Estimated by a model fitted to DFT

compound  functional  remark  work of separation [J/m²]
Cmmm BiTi8O7(010)/I4/mmm TiAl3(001)  ML-predicted r2SCAN+rVV10  -  2.2
P4/mmm TaRu(111)/Pnnm CaCl2(010)  ML-predicted r2SCAN+rVV10  this method failed a lab check: work of separation  1
I41/amd Zr9S2(001) on Pm-3n Mo3Ge(100)  ML-predicted r2SCAN+rVV10  -  4.53
P4/mbm Nb3B2(100)/F-43m BeS(111)A  ML-predicted r2SCAN+rVV10  this method failed a lab check: work of separation  3.21